Surrogate-model predictions.

Formula	Space group	Functional	Hole effective mass [m₀]
Y3O2F5	Pnma	ML-r2SCAN meta-GGA	2.82
trigonal CaMgZn2H8	P-3	ML-r2SCAN meta-GGA	1.05